Estimates, from a fitted model

ML-estimated band gap [eV]
K6Cd9SiGe6S26 3.0
hexagonal Cs6ZnS4 (#186) 3.1
Sr2Ba(BO3)2 5.8
AlLaSeCl4 4.6
BeSrSe2 3.3
CsAlCdS3 3.5
Pnma HoH0.2Br0.8S 3.3
Li0.99Cu0.01GaSe2 3.2
orthorhombic CoPSe (#61) 0.38
monoclinic Dy3WO7 (#12) 1.7
Ge2Bi2Te4.25Se0.75 0.38
CaFeGe2O6 2.6
orthorhombic SnS0.91Se0.09 (#62) 1.1
ScSiBO5 6.6
Zn0.59Cd0.41Te 1.9
La2Sc0.33PSe0.7S4.3 2.2